## Nd₃Ga₅O₁₂ (space group Ia3̄d), neutral O vacancy, oxygen-rich environment
ML-r2SCAN results
formation energy: 5.02 eV

## Th2CdGaNi8Pt5 (space group F-43m), neutral Pt vacancy, Pt-rich
ML-r2SCAN results
formation energy: 1.30 eV

## HfPa₂SnO₈ (space group P6/mmm), neutral O vacancy, oxygen-rich environment
ML-r2SCAN results
formation energy: 5.39 eV

## MgSc₂HfSe₆ (space group R3), neutral Hf vacancy, hafnium-rich environment
ML-r²SCAN+rVV10 results
formation energy: 7.49 eV

## Cr4PSe5 (space group C2/m), neutral P vacancy, P-rich
ML-r2SCAN results
formation energy: 2.17 eV

## Li₅NbO₅ (space group C2/m), neutral O vacancy, oxygen-rich environment
ML-r2SCAN results
formation energy: 6.32 eV

## Sr₆Os₂ON₆ (space group R3̄), neutral Os vacancy, osmium-rich environment
ML-r2SCAN results
formation energy: 2.05 eV

## MoSi₂As₄ (space group P2), neutral As vacancy, arsenic-rich environment
ML-r2SCAN results
formation energy: 2.34 eV

## Fe₇Ge₃ (space group P6̄m2), neutral Ge vacancy, germanium-rich environment
ML-r2SCAN results
formation energy: 1.08 eV

## Pd₂NaZn (space group Fm3̄m), neutral Pd vacancy, palladium-rich environment
ML-r2SCAN results
formation energy: 0.95 eV

## Mo₂NbSi (space group Cmcm), neutral Mo vacancy, molybdenum-rich environment
ML-PBEsol results
formation energy: 2.41 eV

## TaAg₂ (space group Fddd), neutral Ag vacancy, silver-rich environment
ML-r2SCAN results
formation energy: 1.18 eV

## thallium iridate pyrochlore, neutral O vacancy, oxygen-rich environment
ML-r2SCAN results
formation energy: 1.29 eV

## K₁₆ZrSi₇Se₈S₁₆ (space group Pnn2), neutral Zr vacancy, zirconium-rich environment
ML-r²SCAN+rVV10 results
formation energy: 7.34 eV

## Ca2BN (space group Cmcm), neutral N vacancy, N-rich
ML-r2SCAN results
formation energy: 2.96 eV

## Mg₂W₃O₈ (space group P4₁2₁2), neutral O vacancy, oxygen-rich environment
ML-r2SCAN results
formation energy: 5.34 eV